Values estimated by a neural network for real and hypothetical materials (not simulated directly):

[ML-DFT (r2SCAN)] LaSmV2O8 (P-3m1) (remark: 4f levels left out): predicted E_gap = 3.77 eV